ML-DFT-r2SCAN predicts that Ag6MgF8 (P-3m1) has a hole effective mass of 7.6 mₑ.

ML-r2SCAN+U predicts that K2Hf3ZrAg6O12 (P1) has a hole effective mass of 2.12 mₑ.

ML-r2SCAN, averaged at 300 K, over all directions gives F7KSc2 (Cmmm) a mean hole effective mass mh* of 6.5 mₑ.

ML-DFT-r2SCAN predicts that CeCl7Cs3 (P-1) has a hole effective mass of 9.6 mₑ.

ML-DFT-r2SCAN predicts that Ag2S4SbY (P2/m) has a hole effective mass of 0.283 mₑ.

ML-r2SCAN+U gives CrMnO6Y (P-31c) a hole effective mass of 4.2 mₑ.

ML-DFT-r2SCAN predicts that La5N9Si3 (Cmce) has a hole effective mass of 1.48 mₑ.

ML-DFT-r2SCAN predicts that AgBe2CsF6 (C2/c) has a hole effective mass of 24.4 mₑ.